Estimated by a model fitted to DFT

| crystal | functional | remark | work of separation W_sep [J/m2] |
|---|---|---|---|
| wurtzite CuI(10-10)/Bi2Se3(0001) stack | ML-estimated r2SCAN+rVV10 | - | 0.3 |
| ZrN(001) (rock salt structure) covered by Be(0001) | ML-estimated r2SCAN+rVV10 | this method has passed no lab check, and failed one on pairs that react | 2.3 |
| PdCu3(110)/BaWO4(101) stack | ML-estimated r2SCAN+rVV10 | this method failed a lab check: work of separation | 0.8 |
| P63/mmc Zr(0001) on Fd-3m CoAl2O4(111) | ML-estimated r2SCAN+rVV10 | this method failed a lab check: work of separation | 2.6 |
| Mg2Sn(111)/SrO2(001) stack | ML-estimated r2SCAN+rVV10 | - | 1.3 |
| PtIn2(111)/body-centered cubic W(100) stack | ML-estimated r2SCAN+rVV10 | - | 3 |
| Ho(0001)/KTbS2(10-14) stack | ML-estimated r2SCAN+rVV10 | this method failed a lab check: work of separation | 1.6 |
| TeO2(101) (paratellurite structure) covered by Ni(001) | ML-estimated r2SCAN+rVV10 | this method failed a lab check: a work of adhesion's change between two substrates | 1.5 |
| LaGaO3(120) (orthorhombic perovskite structure) covered by Ba(110) | ML-estimated r2SCAN+rVV10 | this method failed a lab check: a work of adhesion's change between two substrates | 1.6 |
| Fm-3m LaH2(110) on I-43d Cu15Si4(110) | ML-estimated r2SCAN+rVV10 | - | 1.9 |
| BiAlO3(11-20)/YAlO3(100) stack | ML-estimated r2SCAN+rVV10 | - | 3.5 |
| Sr(001) on NiSi(210) (MnP structure) | ML-estimated r2SCAN+rVV10 | this method has passed no lab check, and failed one on pairs that react | 2.2 |
| Rh2P(111)/CuAlSe2(101) stack | ML-estimated r2SCAN+rVV10 | this method failed a lab check: work of separation | 1.2 |
| P63/mmc MnBi(10-10) on P3m1 CuScS2(11-20) | ML-estimated r2SCAN+rVV10 | this method failed a lab check: work of separation | 0.7 |
| Fm-3m Pb(100) on P4/nmm BaHI(001) | ML-estimated r2SCAN+rVV10 | this method failed a lab check: work of separation | 0.2 |
| Ti3SiC2(0001)/TbHg(100) stack | ML-estimated r2SCAN+rVV10 | - | 3.4 |
| Mo(110) on N-ended Ti3AlN(001) (antiperovskite structure) | ML-estimated r2SCAN+rVV10 | this method has passed no lab check, and failed one on pairs that react | 3.8 |
| I41/amd Mo2N(101) on P63/mmc Ru(0001) | ML-estimated r2SCAN+rVV10 | - | 5.1 |
| Pm-3m VRh3(110) on Pm-3m TbZn(110) | ML-estimated r2SCAN+rVV10 | - | 4 |
| MgB2(10-11)/Ir(110) stack | ML-estimated r2SCAN+rVV10 | - | 4.3 |
| R-3m PtCoO2(01-12) on Pmmn Cu3Al(100) | ML-estimated r2SCAN+rVV10 | - | 2.5 |
| LiGa(111)/TiSe2(0001) stack | ML-estimated r2SCAN+rVV10 | - | 0.9 |
| LaSe(100)/CuInSe2(110) stack | ML-estimated r2SCAN+rVV10 | this method failed a lab check: work of separation | 1.2 |
| TeO2(101) (paratellurite structure) covered by Pb(001) | ML-estimated r2SCAN+rVV10 | this method failed a lab check: a work of adhesion's change between two substrates | 0.4 |